Predictions of a model fitted to DFT for materials that may not exist.

ML-r2SCAN run on Na4MnPu3Se8 (R-3m) finished: predicted band gap = 0.00 eV
ML-r2SCAN on a learned potential's paths run on SrTiO3 (strontium titanium trioxide) (Pm-3m), strontium diffusing interstitially, ion charge: 2, path: the easiest finished: E_m = 1.20 eV
ML-GW (G0W0@r2SCAN) run on Ga6PtTe5 (Cmc21) finished: predicted band gap = 1.17 eV
ML-r2SCAN run on Sn (elemental tin) (I41/amd), dilute solid solution of niobium finished: ΔH_sol (elemental solute reference) = 1.62 eV
ML-r2SCAN+rVV10 with HSE06 band edges run on Ta (110) on YOF (0001) (rhombohedral oxyfluoride type) finished: Schottky barrier to the conduction band = 2.40 eV
ML-r2SCAN+U and HSE06 run on O7P2V (P21) finished: ε_s = 10.3
ML-r2SCAN run on Ge4WMn (P4/mmm), (001) surface finished: WF = 4.60 eV
ML-HSE06+SOC run on In0.75Ga0.25As0.4375P0.5625/Hg0.1875Zn0.5625Cd0.125Mg0.125Se heterojunction (substrate: InP(001)) (remark: this method failed a lab check) finished: conduction band offset (Hg0.1875Zn0.5625Cd0.125Mg0.125Se relative to In0.75Ga0.25As0.4375P0.5625) = 0.07 eV
ML-r2SCAN+rVV10 run on TiAl (101) on NbSi2 (11−21) (C40 type) (remark: this method failed a lab check) finished: interfacial work of separation = 3.55 J m-2
ML-r2SCAN with HSE06 band edges run on Sr2BN2F (Pnma), Fe on B's site, in the growth that favours it most (remark: further charges may be stable) finished: formation energy with the Fermi level at midgap = 1.84 eV
ML-r2SCAN+rVV10 run on Al3Bi7Cs11Rb (P-1) finished: effective mass of a hole (m*_h) = 3.7 m₀
ML-r2SCAN+rVV10 run on PaCrGe2 (Cmcm) finished: modulus of rigidity (G) = 62 GPa